ML estimates for materials that may not exist (not calculations)

When RbS3Se (P-1) is calculated with ML-r²SCAN+rVV10, the electron effective mass is 0.9 electron masses. When Cs3PuS8Y3 (R-3m) is calculated with ML-r²SCAN+rVV10, the electron effective mass is 8 electron masses.